Predictions of a model fitted to DFT for possibly hypothetical materials (not simulated directly)

ML-HSE06 + spin-orbit coupling predicts that the interface of Ga0.5625In0.4375As with In0.25Ga0.75As0.0625P0.9375 on InAs(110) (remark: this method failed a lab check) has a hole barrier from the first layer into the second of 0.1 eV.
ML-HSE06 + spin-orbit coupling predicts that the interface of Cd0.625Zn0.375Se with In0.0625Al0.9375As0.8125Sb0.1875 on In0.25Al0.75As(001) (remark: this method failed a lab check) has a hole barrier from the first layer into the second of -0.7 eV.
ML-HSE06 + spin-orbit coupling predicts that the interface of In0.3125Ga0.6875As0.9375P0.0625 with AlAs on AlAs(001) (remark: this method failed a lab check) has a hole barrier from the first layer into the second of 0.7 eV.
ML-HSE06 + spin-orbit coupling gives the interface of In0.125Al0.375Ga0.5As0.1875Sb0.8125 with Zn0.625Cd0.375S0.5Te0.5 on Hg0.25Mg0.75Se(001) (remark: this method failed a lab check) a hole barrier from the first layer into the second of 1.1 eV.
ML-HSE06 + spin-orbit coupling gives GaAs0.1875P0.8125/GaAs0.375P0.625 on Al0.8125Ga0.1875P(001) (remark: this method failed a lab check) a hole barrier from the first layer into the second of -0.2 eV.
ML-HSE06 + spin-orbit coupling gives Cd0.0625Mg0.9375S/Ge on Si(001) (remark: this method failed a lab check) a hole barrier from the first layer into the second of -2.5 eV.
ML-HSE06 + spin-orbit coupling predicts that Al0.5Ga0.5As0.125Sb0.875/In0.1875Al0.8125As0.125Sb0.875 on In0.75Al0.25As(110) (remark: this method failed a lab check) has a hole barrier from the first layer into the second of 0.1 eV.
ML-HSE06 + spin-orbit coupling predicts that the interface of Ga0.75In0.25P with GaAs on GaAs(110) (remark: this method failed a lab check) has a hole barrier from the first layer into the second of -0.4 eV.
ML-HSE06 + spin-orbit coupling predicts that In0.1875Al0.8125N/Al0.5625Ga0.4375N on Al0.875Ga0.125N(0001) (remark: this method failed a lab check) has a hole barrier from the first layer into the second of 0.2 eV.
ML-HSE06 + spin-orbit coupling predicts that AlAs0.4375P0.5625/Al0.375Ga0.625As0.6875Sb0.3125 on Al0.0625Ga0.9375As(001) (remark: this method failed a lab check) has a hole barrier from the first layer into the second of -1.1 eV.
ML-HSE06 + spin-orbit coupling predicts that MgS/In0.375Al0.625As0.5625Sb0.4375 on InP(001) (remark: this method failed a lab check) has a hole barrier from the first layer into the second of -2.4 eV.
ML-HSE06 + spin-orbit coupling predicts that the interface of GaAs0.125P0.625Sb0.25 with ZnTe0.5625S0.4375 on AlAs0.5625P0.4375(001) (remark: this method failed a lab check) has a hole barrier from the first layer into the second of 0.4 eV.
ML-HSE06 + spin-orbit coupling predicts that the interface of In0.125Al0.3125Ga0.5625N with Ga0.625Al0.375N on AlN(0001) (remark: this method failed a lab check) has a hole barrier from the first layer into the second of 0.3 eV.
ML-HSE06 + spin-orbit coupling predicts that the interface of InP0.75As0.25 with Al0.8125In0.1875Sb on InAs0.625P0.375(001) (remark: this method failed a lab check) has a hole barrier from the first layer into the second of -0.7 eV.
ML-HSE06 + spin-orbit coupling gives the interface of Ge0.9375Si0.0625 with Ge0.25Si0.75 on Ge(110) (remark: this method failed a lab check) a hole barrier from the first layer into the second of 0.4 eV.
ML-HSE06 + spin-orbit coupling predicts that the interface of In0.3125Ga0.6875As0.25P0.75 with Zn0.5625Cd0.4375S0.8125Te0.1875 on GaAs(001) (remark: this method failed a lab check) has a hole barrier from the first layer into the second of 0.5 eV.
ML-HSE06 + spin-orbit coupling predicts that the interface of Al0.8125In0.1875As with In0.75Al0.25As0.875Sb0.125 on Zn0.8125Mg0.1875Se(001) (remark: this method failed a lab check) has a hole barrier from the first layer into the second of -0.7 eV.
ML-HSE06 + spin-orbit coupling predicts that Ge/Al0.75Ga0.25As on GaAs(001) (remark: this method failed a lab check) has a hole barrier from the first layer into the second of 1.1 eV.
ML-HSE06 + spin-orbit coupling gives InAs/In0.125Al0.875As0.5Sb0.5 on GaSb(001) (remark: this method failed a lab check) a hole barrier from the first layer into the second of 0.0 eV.
ML-HSE06 + spin-orbit coupling gives ZnSe0.3125Te0.6875/In0.4375Al0.3125Ga0.25As on InP(001) (remark: this method failed a lab check) a hole barrier from the first layer into the second of 0.0 eV.
ML-HSE06 + spin-orbit coupling predicts that AlAs0.8125Sb0.1875/Si0.09375Ge0.90625 on InP(001) (remark: this method failed a lab check) has a hole barrier from the first layer into the second of -0.9 eV.
ML-HSE06 + spin-orbit coupling predicts that GaSb/In0.375Ga0.625As0.125Sb0.875 on GaSb(110) (remark: this method failed a lab check) has a hole barrier from the first layer into the second of -0.1 eV.
ML-HSE06 + spin-orbit coupling gives the interface of Mg0.9375Zn0.0625S with Ga0.4375Al0.5625As on Ge(110) (remark: this method failed a lab check) a hole barrier from the first layer into the second of -2.3 eV.
ML-HSE06 + spin-orbit coupling gives the interface of Al0.0625In0.9375As with In0.25Al0.75As0.375Sb0.625 on In0.875Ga0.125As(001) (remark: this method failed a lab check) a hole barrier from the first layer into the second of -0.2 eV.